Surrogate-model predictions for materials that may not exist (not first-principles results)

ML-r2SCAN run on Ba₂Ga₃Ge [P4/mmm, No. 123] finished: average linear thermal expansivity at T = 300 K = 19.0 ppm/K
ML-r2SCAN run on SrLuTaO₅ [C2/c, No. 15] (remark: without LO-TO splitting) finished: top zone-centre optical mode = 861 1/cm
ML-r2SCAN+rVV10 run on In3Si [P4] finished: average lattice thermal conductivity κL at 300 K without isotope scattering (Boltzmann transport equation, r2SCAN) = 1.14 W/m·K
ML-RPBE run on (0001) BaLi₂LaC₂₄ surface [P3̄m1, No. 164] finished: adsorption energy of atomic oxygen at the GGA-RPBE level = 0.02 eV
ML-r2SCAN+rVV10 run on GdAlO₃ (100) (Pnma) with a ScB₂ (101̄1) (P6/mmm) overlayer, coincidence cell 2 (remark: this method failed a lab check) finished: work of separation = 1.84 J/m²
ML-r2SCAN run on ordered Cs₀.₅Rb₀.₅LaSiO₄ [P2₁, No. 4], temperature: 300 finished: average lattice thermal conductivity κL at 300 K without isotope scattering (Boltzmann transport equation, r2SCAN) = 1.44 W/m·K
ML-HSE06 + SOC run on In₀.₂₅Al₀.₇₅As₀.₆₈₇₅P₀.₃₁₂₅/GaAs interface on Ge(110) (remark: this method failed a lab check) finished: valence band offset (In₀.₂₅Al₀.₇₅As₀.₆₈₇₅P₀.₃₁₂₅ relative to GaAs) = -0.48 eV
ML-r2SCAN+rVV10 run on InAs (111)A (F4̄3m) with an AlF₃ (011̄2) (R3̄c) overlayer (remark: this method failed a lab check) finished: work of separation = 0.49 J/m²
ML-r2SCAN run on Hf₂Nb₂Fe₂Cu₉Pd₉ [P4/mmm, No. 123] finished: predicted band gap Eg = 0.00 eV
ML-r2SCAN run on Ca₇CeAl₂P₁₄Ir₁₆ [Immm, No. 71] finished: predicted band gap Eg = 0.00 eV
ML-HSE06 run on Ba₃SrU₂O₉ [C2, No. 5] finished: predicted band gap Eg = 3.81 eV
ML-r2SCAN run on La29Cu7P28O8 [P-31m] finished: modulus of elasticity in shear = 42.8 GPa